Q: What does ML-r2SCAN+rVV10 with HSE06 band edges give for Ga2O3(01-12) [R-3c] grown on CdZnTe2(112) [P-4m2] [zincblende (110)]?
A: The valence-band edge of Ga2O3 above that of CdZnTe2 is -3.00 eV.

Q: What does ML-r2SCAN+rVV10 with HSE06 band edges give for WS2(0001) [P6_3/mmc] grown on ZnO(0001)B [P6_3mc]?
A: The valence-band edge of WS2 above that of ZnO is 0.24 eV.

Task: estimate the ML-r2SCAN+rVV10 with HSE06 band edges result for R-3m RbTbSe2(10-11) on Fdd2 Ba3P4(100) (remark: 4f levels left out).
Answer: valence-band edge of RbTbSe2 above that of Ba3P4 -1.16 eV

Task: estimate the ML-r2SCAN+rVV10 with HSE06 band edges result for PtS2(0001) [P-3m1] grown on BeS(110) [F-43m].
Answer: valence-band edge of PtS2 above that of BeS 1.25 eV

Task: estimate the ML-r2SCAN+rVV10 with HSE06 band edges result for ZrSe2(0001) [P-3m1] grown on GaAs(110) [F-43m].
Answer: valence-band edge of ZrSe2 above that of GaAs -0.55 eV

Q: What does ML-r2SCAN+rVV10 with HSE06 band edges give for GaAs(110) [F-43m] grown on ZnTe(110) [F-43m]?
A: The valence-band edge of GaAs above that of ZnTe is 0.30 eV.

Q: What does ML-r2SCAN+rVV10 with HSE06 band edges give for SrTiO3(100) [Pm-3m] grown on HgCdO2(11-1) [C2/m]?
A: The valence-band edge of SrTiO3 above that of HgCdO2 is -0.06 eV.

Task: estimate the ML-r2SCAN+rVV10 with HSE06 band edges result for CuScO2(11-22) [P6_3/mmc] grown on AlInP2(112) [P-4m2] [zincblende (110)], fit 2.
Answer: valence-band edge of CuScO2 above that of AlInP2 -0.62 eV

Task: estimate the ML-r2SCAN+rVV10 with HSE06 band edges result for InGaAs2(100) [P-4m2] [zincblende (110)] grown on GeTe(100) [Fm-3m].
Answer: valence-band edge of InGaAs2 above that of GeTe -0.61 eV

Q: What does ML-r2SCAN+rVV10 with HSE06 band edges give for ZnSe(110) [F-43m] grown on ZnGa2S4(100) [I-4]?
A: The valence-band edge of ZnSe above that of ZnGa2S4 is 1.17 eV.

Q: What does ML-r2SCAN+rVV10 with HSE06 band edges give for Cs2GeF6(111) [Fm-3m] grown on CaZn2As2(0001) [P-3m1]?
A: The valence-band edge of Cs2GeF6 above that of CaZn2As2 is -6.39 eV.

Q: What does ML-r2SCAN+rVV10 with HSE06 band edges give for HgI2(001) [P4_2/nmc] grown on Bi2Se3(0001) [R-3m]?
A: The valence-band edge of HgI2 above that of Bi2Se3 is -0.43 eV.